Calculated results with some random noise added

crystal; symmetry; system; method; remark; result
α-Al2O3; R-3c; complex of substitutional Si on the Al site and Ga on the Al sublattice at nearest-neighbour separation; approximate HSE06; -; neutral binding energy 0.4 eV
α-quartz SiO2; -; Ge on interstitial sites with charge +2; approximate r2SCAN; -; kinetic barrier to long-range diffusion (along [0 0 1]) 0.11 eV
ZnTe; -; interstitial Mo atom with charge 0, zinc-blende; approximate HSE06; "The search reached its limit of time before it had tried every likely hop, so a lower path is likelier than usual; At the highest saddle the closed shell isn't the lowest electronic state; If the spin changes on the way, to 4 unpaired electrons, the barrier in r2SCAN could be as low as 0.58 eV; If the spin changes on the way, to 4 unpaired electrons, the barrier in HSE06 could be as low as 0.59 eV; If the spin changes on the way, to 2 unpaired electrons, the barrier in r2SCAN in the smaller cell could be as low as 1.16 eV"; activation energy for migration (in all three dimensions) 2.12 eV
4H-SiC; P63mc; magnesium atom occupying a silicon site paired with phosphorus on the silicon site; approximate HSE06; -; transition level above valence band (0/-1) 0.86 eV
2H-MoS2; -; Ta_Mo substitutional defect directly beside the C-on-S substitution; approximate HSE06; -; binding energy for all-neutral constituents -0.09 eV
zircon (ZrSiO4); -; H_i interstitial beside phosphorus in place of one silicon atom; approximate HSE06; -; transition level above valence band (0/-2) 6.29 eV
beta-Ga2O3; C2/m; Cl substituting for O directly beside the Li-on-Ga substitution; approximate HSE06; -; neutral-state association energy 5 eV
wurtzite GaN; -; C on N's site next to In on Ga's site; approximate HSE06; "C_N–In_Ga(+5) may not be converged; the host may rearrange around C_N(+3)"; binding energy of the pair in charge state +5 1.41 eV